# Predictions of a model fitted to DFT for materials that may not exist

nickel monoaluminide (110)/baryte-type barium sulfate (001) stack by ML-r2SCAN+rVV10 (remark: this method failed a lab check) → interfacial cleavage energy 0.45 J/m²
Mn3Ir (space group No. 63), (001)-oriented surface by ML-RPBE → oxygen adsorption energy calculated with the RPBE functional -0.98 eV
α-lanthanum sulfide, interstitial S (S_i) diffusion, path: the easiest by ML-r2SCAN+rVV10 on a learned potential's paths → migration barrier 0.50 eV
Ba3Sr15Mg16B2N16 (space group Cm) by ML-r2SCAN → bulk elastic modulus 34.6 GPa
Rb2O (rubidium oxide) (space group No. 225), (210)-oriented surface by ML-r2SCAN → E_surf 0.25 J/m²
NaBrO2F2 (space group Cmcm), (111) surface, from the bulk band edges by ML-r2SCAN → ionization potential (IP) 7.89 eV
amorphous Sb32Ga23Te36Se9 by ML-r2SCAN+rVV10 (remark: a learned potential made the glass) → elastic modulus 29.0 GPa
SiSe2 (silicon diselenide) (space group No. 186), Al substituting for Si (Al_Si) by ML-r2SCAN+rVV10 with HSE06 band edges (remark: further charges may be stable) → (0/-1) CTL above the VBM 0.25 eV